A fitted model's guesses.

glassy Pb8Se74S18
functional: ML-r2SCAN+rVV10
remark: a learned potential made the glass
dens.: 4.22 g/cm³

glassy 66.2SiO2·25Ga2O3·8.8HfO2
functional: ML-r2SCAN+rVV10
remark: a learned potential made the glass
dens.: 3.60 g/cm³

glassy Zr4B61N35
functional: ML-r2SCAN
remark: a learned potential made the glass
dens.: 3.58 g/cm³

amorphous Si40Fe37Sr23 oxide
functional: ML-r2SCAN+rVV10
remark: a learned potential made the glass
dens.: 3.72 g/cm³

amorphous Ge46Sn45Al9 oxide
functional: ML-r2SCAN+rVV10
remark: a learned potential made the glass
dens.: 5.22 g/cm³

glassy Hf0.51Zr0.49O0.8N0.8
functional: ML-r2SCAN+rVV10
remark: a learned potential made the glass
dens.: 7.88 g/cm³

glassy 60.4SiO2·35.4MgO·4.2Y2O3
functional: ML-r2SCAN+rVV10
remark: a learned potential made the glass
dens.: 2.88 g/cm³

amorphous Si87Al13 oxynitride with 59% N
functional: ML-r2SCAN+rVV10
remark: a learned potential made the glass
dens.: 2.86 g/cm³

glassy Si0.94Zr0.06O0.412N1.059
functional: ML-r2SCAN+rVV10
remark: a learned potential made the glass
dens.: 3.10 g/cm³

glassy Ta16Te51S33
functional: ML-r2SCAN+rVV10
remark: a learned potential made the glass
dens.: 5.44 g/cm³

melt-quenched amorphous Fe72P28
functional: ML-r2SCAN
remark: a learned potential made the glass
dens.: 6.93 g/cm³

melt-quenched amorphous Fe75Ni15Ta10
functional: ML-r2SCAN
remark: a learned potential made the glass
dens.: 9.23 g/cm³

amorphous Si95Al5 oxynitride with 32% N
functional: ML-r2SCAN+rVV10
remark: a learned potential made the glass
dens.: 2.57 g/cm³

glassy Ga0.65Zr0.35O0.719N0.637
functional: ML-r2SCAN+rVV10
remark: a learned potential made the glass
dens.: 5.40 g/cm³

glassy Si54As18Se28
functional: ML-r2SCAN+rVV10
remark: a learned potential made the glass
dens.: 3.39 g/cm³

glassy 91Ta2O5·9La2O3
functional: ML-r2SCAN+rVV10
remark: a learned potential made the glass
dens.: 7.45 g/cm³

amorphous B72Sc28 oxide
functional: ML-r2SCAN+rVV10
remark: a learned potential made the glass
dens.: 2.56 g/cm³

amorphous Zr44La20Nb20Fe16 oxide
functional: ML-r2SCAN+rVV10
remark: a learned potential made the glass
dens.: 5.48 g/cm³

amorphous Si58Fe42 oxynitride with 50% N
functional: ML-r2SCAN+rVV10
remark: a learned potential made the glass
dens.: 3.63 g/cm³

melt-quenched amorphous Fe54Ta25Nb8P13
functional: ML-r2SCAN
remark: a learned potential made the glass
dens.: 10.53 g/cm³

amorphous S96Si4 oxide
functional: ML-r2SCAN+rVV10
remark: a learned potential made the glass
dens.: 2.89 g/cm³

melt-quenched amorphous Mo69Ta16Mg6B9
functional: ML-r2SCAN
remark: a learned potential made the glass
dens.: 10.33 g/cm³

melt-quenched amorphous Co64Fe16Ta10Zr10
functional: ML-r2SCAN
remark: a learned potential made the glass
dens.: 9.58 g/cm³

glassy Si21As8Te71
functional: ML-r2SCAN+rVV10
remark: a learned potential made the glass
dens.: 4.81 g/cm³